Surrogate-model predictions for possibly hypothetical materials.

We ran ML-r2SCAN+U on triclinic Fe2KO12P3Ti (P-1) (at 300 K) and found that its κ_L along c is 1.76 W/(m K).
When rhombohedral CaO6PtSr3 (R-3c) (at 300 K) is calculated with ML-DFT (r2SCAN), the phononic thermal diffusivity is 2.35 mm²/s.
When cubic CaF6Ti (Fm-3m) is calculated with ML-hybrid DFT (HSE06), the RI is 1.400.
We ran ML-r2SCAN+rVV10 with HSE06 band edges on tetragonal barium tungstate (001) on a Rb2HgS2 (001) (I4/mmm) substrate and found that its conduction band discontinuity ΔE_c (positive if higher in BaWO4) is 0.59 eV.
We ran ML-DFT (r2SCAN) on tetragonal As2CuSr (P4/nmm) and found that its reflectance at the dip is 18.5 %.
When R-3m CdCl2(0001) on P63mc ZnS(10-10) [4H polytype], fit 3 is calculated with ML-r2SCAN+rVV10, the dipole potential step across the interface is -0.25 eV.
When tetragonal Al4Ir6ScW2 (P4/mmm) is calculated with ML-DFT (r2SCAN), the reflectance (λ = 650 nm) is 51.8 %.
We ran ML-hybrid DFT (HSE06) on LaInF6 (Cmm2) and found that its RI is 1.497.